Estimates, from a fitted model

ML-estimated melting point [kelvin]:
LiTcO4: 721
Sr7H12Cl2: 1268
AsTl: 714
Rb3TbCl6 (Fm-3m): 1091
Ce0.61Tm0.39: 1102
AlAuIn: 1054
CK2Mg: 837
CeTa15Sb14: 1935
Cs3InCl6: 900
Si5W6: 2351
PdBr4: 423
Zr4Pb: 1793
In8La3: 1411
Ga2GePtS6: 1159
Rb3PrBr6: 975
Si3Ru: 1558
CaZn3I8: 700
Ca3.57Y0.43Bi3: 1588
Ag3AlF6: 886
HfNCl0.658F0.042: 1963
RbBaF3: 1299
In15Ni6P8: 960
FeRhS3: 1341
NaCuS: 1155